Predictions of a model fitted to DFT for known or invented materials:

amorphous Sb12Sn11Te77 / ML-r²SCAN+rVV10 (remark: a learned potential made the glass) / Young's modulus 21.9 GPa
orthorhombic ZnSb (010)/trigonal HfS2 (0001) stack / ML-r²SCAN+rVV10 with HSE06 band edges / valence offset (film less substrate) 1.55 eV
interface between ZrPt3 and β-Ga2O3 (010) / ML-r2SCAN / interface energy 1.13 J/m²
Ge1 Ir3 O13 Ti3 Tl2 in No. 99 / ML-r2SCAN / shear modulus 71 GPa
a-SiO2/(Sr,Nb)Ox/a-HfO2 (Sr:Nb = 50:50 in the interlayer) / ML-r2SCAN (remark: a learned potential made the glass; this method failed a lab check; the HfO2 is largely crystalline) / threshold shift -0.661 V
C12H9ClN2 in No. 2 / ML-r²SCAN+rVV10 / formation energy 0.01 eV per atom
Cu2 In1 S4(001) surface in No. 12 / ML-r2SCAN / work function 5.89 eV
Br16 Ca5 Cd2 Mg1 in No. 8 / ML-HSEsol / formation energy -1.85 eV per atom
a-(Al2O3)0.695(MgO)0.305 / ML-r²SCAN+rVV10 (remark: a learned potential made the glass) / Young's modulus 149 GPa
Hf on top of SiO2 / ML-r2SCAN (remark: a learned potential made the glass) / unrelaxed work of separation 3.22 J/m²
As1 F15 Hf2 Na6 O6 Ta2 in No. 6 / ML-r2SCAN / mean electron effective mass 6.4 electron masses
ordered CeCu2Sn1.2Ge0.8(110) surface in No. 139 / ML-r2SCAN / work function 3.90 eV
C6 La1 Mn1 Sb2 Zr8 in No. 9 / ML-r2SCAN / plasma frequency 1.96 eV
SiGe3/Zr0.9P0.1O2.05 interface / ML-r²SCAN with hybrid band edges (remark: a learned potential made the glass; this method failed a lab check) / electron barrier 1.95 eV
a-Hf0.91Sr0.09O0.935N0.65 / ML-r²SCAN+rVV10 (remark: a learned potential made the glass) / Young's modulus 147 GPa
Co6 Ti1 Zn5(151) surface in No. 65 / ML-r2SCAN / surface energy 1.86 J/m²